Predictions of a model fitted to DFT for known or invented materials

When β-Al0.75In0.25GaO3/β-Al1.25Ga0.75O3 on β-Al1.25Ga0.75O3(−201) is calculated with an ML model of a dielectric-dependent hybrid+SOC (remark: this method failed a lab check), the band offset CBM(β-Al1.25Ga0.75O3) − CBM(β-Al0.75In0.25GaO3) is 0.64 eV.

We ran ML-r²SCAN+rVV10 on amorphous Ti39Si33W19Al9 oxide (remark: a learned potential made the glass) and found that its ρ is 3.64 g/cm³.

We ran ML-HSE06 on C10H11N3O5 (#2) and found that its predicted electronic band gap is 3.30 eV.

When orthorhombic ZrPtGe(100)/tetragonal Ta2Si(101) is calculated with ML-r²SCAN+rVV10 (remark: this method failed a lab check), the work of interfacial separation is 4.39 J m⁻².

We ran ML-r²SCAN+rVV10 on tetragonal Ni3P(110)/trigonal AlPO4(10-10), fit 2 (remark: this method failed a lab check) and found that its work of interfacial separation is 0.59 J m⁻².

When InGa3Se6 (P-4m2) is calculated with ML-HSE06, the predicted electronic band gap is 1.70 eV.

We ran ML-r2SCAN on Ga0.68H0.32 glass (mass density 1.936 g cm⁻³) (remark: a learned potential made the glass) and found that its static k value is 16.4.

When Ba5Ca2Zn2Ga2Sn2Ir2 (#12) is calculated with ML-r2SCAN, the formation energy per atom is -0.52 eV atom⁻¹.

We ran ML-r²SCAN+rVV10 on In16Ge8Se7S (C2221) and found that its isotope-pure κph at room temperature, averaged over directions (BTE, r2SCAN) is 4.2 W m-1 K-1.

When Ge_Sn in Zn2SnGeP4 (#82) (optimal growth conditions for forming the defect) is calculated with ML-r²SCAN with HSE06 band edges (remark: further charges may be stable), the defect formation enthalpy with the Fermi energy at midgap is -0.03 eV.

When the Ga4Al3O10(001) surface (#139) is calculated with ML-r2SCAN, the WF is 4.64 eV.

When CaLa2Zn2Si3Ge6 (#155) is calculated with ML-r2SCAN, the bare plasma frequency ωpl is 2.52 eV.